Machine-learning estimates for real and hypothetical materials.

At the ML-r2SCAN+rVV10 level, In₃SnBr₅ [P2₁2₁2₁, no. 19] shows an electron effective mass of 0.88 m₀. According to ML-HSE06, Sr₂PrSbO₆ [Pbam, no. 55] (remark: 4f levels left out) has an estimated Eg of 5.06 eV.